GaTe6Y3 (space group #36), Vac_Y, at the allowed chemical potentials that minimize its formation energy | ML-r²SCAN with HSE06 band edges (remark: further charges may be stable) | ΔHf (EF = E_VBM + Eg/2): 1.20 eV
SrHo2Te4 (space group Pnma), Sr vacancy, in the growth that favours it most | ML-r²SCAN+rVV10 with HSE06 band edges (remark: further charges may be stable) | ΔHf (EF = E_VBM + Eg/2): 0.41 eV
K2Te3 (space group Pnma), As on Te's site, in the growth that favours it most | ML-r²SCAN+rVV10 with HSE06 band edges (remark: further charges may be stable) | ΔHf (EF = E_VBM + Eg/2): 0.51 eV
La3YO6 (space group R-3), Cl on O's site, in the growth that favours it most | ML-r²SCAN with HSE06 band edges (remark: further charges may be stable) | ΔHf (EF = E_VBM + Eg/2): -0.25 eV
Ag2CdS4Si (space group #121), Eu_Ag | an ML model of the study of a defect (r²SCAN, against HSE06's band edges, with one trapped carrier's self-interaction removed) (remark: further charges may be stable) | energy of formation of the defect with the Fermi energy at the gap centre, in the growth limit that favours it: 1.34 eV
Ga2Se2Te (space group #109), N_Se, at the allowed chemical potentials that minimize its formation energy | ML-r²SCAN+rVV10 with HSE06 band edges (remark: further charges may be stable) | ΔHf (EF = E_VBM + Eg/2): 1.65 eV
Ge3Ir2S3 (space group #148), Br_S, at the allowed chemical potentials that minimize its formation energy | ML-r²SCAN with HSE06 band edges (remark: further charges may be stable) | ΔHf (EF = E_VBM + Eg/2): 1.95 eV
KZnScS3 (space group P21/c), interstitial Sc, in the growth that favours it most | ML-r²SCAN+rVV10 with HSE06 band edges (remark: further charges may be stable) | ΔHf (EF = E_VBM + Eg/2): 2.09 eV
AgCaLaSSe2 (space group #63), Vac_Se, at the allowed chemical potentials that minimize its formation energy | ML-r²SCAN+rVV10 with HSE06 band edges (remark: further charges may be stable) | ΔHf (EF = E_VBM + Eg/2): 2.90 eV
ordered Sn0.25Ge0.75O2 (space group #71), Al_Sn, at the allowed chemical potentials that minimize its formation energy | ML-r²SCAN with HSE06 band edges (remark: further charges may be stable) | ΔHf (EF = E_VBM + Eg/2): 0.23 eV
AsGdS2Te (space group #1), Vac_As, at the allowed chemical potentials that minimize its formation energy | ML-r²SCAN+rVV10 with HSE06 band edges (remark: further charges may be stable) | ΔHf (EF = E_VBM + Eg/2): 1.00 eV
iron(III) tantalate (space group #13), C_i | an ML model of the study of a defect (r²SCAN, against HSE06's band edges, with one trapped carrier's self-interaction removed) (remark: further charges may be stable) | energy of formation of the defect with the Fermi energy at the gap centre, in the growth limit that favours it: 2.19 eV